Learned estimates of DFT results for real and hypothetical materials (not first-principles results).

the InxAl1−xAs (x = 0.5625)/GaSb heterojunction (substrate: GaSb(001)) was studied in ML-HSE06 + SOC (remark: this method failed a lab check), where its CBM of GaSb relative to In0.5625Al0.4375As equals 0.38 eV. the Zn0.3125Mg0.6875Se0.3125Te0.6875/InxGa1−xP (x = 0.9375) heterojunction (substrate: MgS0.3125Te0.6875(110)) was studied in ML-HSE06 + SOC (remark: this method failed a lab check), where its CBM of In0.9375Ga0.0625P relative to Zn0.3125Mg0.6875Se0.3125Te0.6875 equals -1.23 eV.